Neural-network predictions for real and hypothetical materials (not calculations):

* BaBiAs in #11: ML-r2SCAN+rVV10 total DOS at the Fermi energy 0.288 per eV per atom
* Ac5Sc10Ag15Te18S12 in #12: ML-r2SCAN+rVV10 formation energy per atom including spin-orbit coupling -1.26 eV per atom
* La2AlSi2 in P4/mbm: ML-r2SCAN 650 nm reflectance 54.8 %
* Na2NTe in #63: ML-HSE06 estimated band gap with SOC 1.51 eV
* Ba8LaPd2Sb in #10: ML-r2SCAN visible light transmittance of a 10 nm film 52.5 %
* Rb2TiTeSe2 in Cmcm: ML-r2SCAN+rVV10 shifted to the HSE06 gap static electronic birefringence 0.49
* P6_3/mmc BN(0001)/Pnnm In4Te3(100): ML-r2SCAN+rVV10 with HSE06 band edges barrier height for electrons going from In4Te3 to BN 2.96 eV
* Hf3WN6 in #206: ML-r2SCAN+rVV10 net magnetization 0.000 Bohr magnetons per atom
* CuNi2Mo3Pd3 in I4mm: ML-r2SCAN Drude plasma energy (maximum over directions) 5.52 eV
* TaN(10−11) (ε-TaN structure)/CuAu(101) interface: ML-r2SCAN+rVV10 interface distance d_int 1.75 Å
* Fe2Al in #129: ML-r2SCAN widest gap in the phonon density of states 13 cm-1
* V4ZnGaN2 in #187: ML-r2SCAN 633 nm reflectance 53.4 %
* Hf4InBiN2 in #187: ML-r2SCAN imaginary part of the dielectric function at 633 nm 19.4
* Lu2TiO5 in Cmcm: ML-r2SCAN estimated dE_g^dir/d ln V -0.87 eV
* Ca3InAlO6 in #160: ML-r2SCAN shifted to the HSE06 gap ideal PCE at 0.5 μm absorber thickness (direct transitions only) 0.0 %
* CaMg3Fe6As2P6O34 in P-1: ML-r2SCAN+U magnetisation μ0M 0.004 T